Fm-3m TiN(100) deposited on P-4m2 AlGaAs₂(100) [zincblende (110)]
functional: ML-r2SCAN+rVV10 with HSE06 band edges
remark: this method failed a lab check
Schottky barrier to the conduction band: 1.08 eV